| Crystal | Space group | Case | Functional | Remark | (-/0) acceptor level below the conduction band [eV] |
|---|---|---|---|---|---|
| Ag2GeS3 | Cmc2_1, orthorhombic | Sb-for-Ge substitution | ML-DFT-HSE06 | further charges may be stable | 0.64 |
| K3VSe4 | Pnma, orthorhombic | Ti-for-vanadium substitution | ML-DFT-HSE06 | further charges may be stable | 1.49 |
| BiMgVO5 | P2_1/c, monoclinic | N-for-O substitution | ML-r2SCAN with HSE06 band edges | further charges may be stable | 2.76 |
| NaErO2 | C2/c, monoclinic | N-for-O substitution | ML-DFT-HSE06 | further charges may be stable; 4f levels left out | 3.39 |
| AuLiGeSe3 | Cc, monoclinic | Li vacancy defect | ML-DFT-HSE06 | further charges may be stable | 1.55 |
| Bi3SbS6 | C2/m, monoclinic | Sb vacancy defect | ML-DFT-HSE06 | further charges may be stable | 0.80 |
| B2O3 | Cmc21 | Sn on B's site | ML-DD-RSH-CAM | further charges may be stable | 4.56 |
| SrSO4 | Pnma | F on O's site | ML-DD-RSH-CAM | further charges may be stable | 5.26 |
| La3Ga3Sb4 | I-43d, cubic | C-for-Sb substitution | ML-r2SCAN+rVV10 with HSE06 band edges | further charges may be stable | 0.54 |
| Cu2MgGeSe4 | I-42m, tetragonal | Cu-on-Ge antisite defect | ML-DFT-HSE06 | further charges may be stable | 0.77 |
| SiC (carborundum) | P6_3mc, hexagonal | B-for-C substitution | ML-DFT-HSE06 | further charges may be stable | 2.07 |
| Nb2Ir2GaSb | I-42d, tetragonal | C-for-Sb substitution | ML-r2SCAN with HSE06 band edges | further charges may be stable | 0.73 |
| BaYAgSe3 | P-1, triclinic | Ag-on-Y antisite defect | ML-r2SCAN+rVV10 with HSE06 band edges | further charges may be stable | 1.67 |
| Y2SiTe4 | P2_1/c, monoclinic | N-for-Te substitution | ML-r2SCAN+rVV10 with HSE06 band edges | further charges may be stable | 0.99 |
| Hf3Ti2Al10Se25 | P-3m1, trigonal | Sb-for-Se substitution | ML-DFT-HSE06 | further charges may be stable | 0.60 |
| Ca2Ti3O8 | C2/m | V on Ti's site | ML-DFT-HSE06 | further charges may be stable | 1.33 |
| Se (elemental selenium) | P3_121, trigonal | H at an interstitial site | ML-DD-RSH-CAM | further charges may be stable | 0.75 |
| SrCaSi | Pnma | Li on Sr's site | ML-DFT-HSE06 | further charges may be stable | 0.84 |
| BAsO4 (boron arsenate) | I222, orthorhombic | F-for-O substitution | ML-DFT-HSE06 | further charges may be stable | 2.71 |
| Al7GaAg8S4O12 | C2, monoclinic | S vacancy defect | ML-r2SCAN+rVV10 with HSE06 band edges | further charges may be stable | 0.10 |
| BaAgN | P6_3/mmc, hexagonal | Ag vacancy defect | ML-DFT-HSE06 | further charges may be stable | 0.67 |
| Ba3V6Ge4Se23 | C2/m, monoclinic | Se-on-Ge antisite defect | ML-r2SCAN+rVV10 with HSE06 band edges | further charges may be stable | 0.48 |
| pyrite-type platinum diarsenide | - | Si-for-As substitution | ML-DFT-HSE06 | further charges may be stable | 0.61 |
| La2O2Se | P-3m1 | Al on La's site | ML-r2SCAN with HSE06 band edges | further charges may be stable | 0.41 |
| BaGa2Ge2O8 | P21/c | Co on Ga's site | ML-DFT-HSE06 | further charges may be stable | 1.95 |
| CaGe4O9 | C2, monoclinic | Li-for-Ca substitution | ML-DFT-HSE06 | further charges may be stable | 3.92 |
| HfS2 (hafnium disulphide) | P6_3/mmc, hexagonal | Sc-for-Hf substitution | ML-DFT-HSE06 | further charges may be stable | 1.76 |
| CaTh2CuAs3Te | C2, monoclinic | Mg-for-Ca substitution | ML-DD-RSH-CAM | further charges may be stable | 0.01 |
| NaLiPbO3 | C2/m, monoclinic | Mg-for-Li substitution | ML-DFT-HSE06 | further charges may be stable | 0.05 |
| monoclinic strontium metaniobate | - | Li-for-Sr substitution | ML-DD-RSH-CAM | further charges may be stable | 3.82 |
| Be2Ga3BO8 | R3, rhombohedral | Cl-for-O substitution | ML-r2SCAN with HSE06 band edges | further charges may be stable | 0.81 |
| W7MoSe16 | P-6m2, hexagonal | Co-for-W substitution | ML-r2SCAN+rVV10 with HSE06 band edges | further charges may be stable | 0.74 |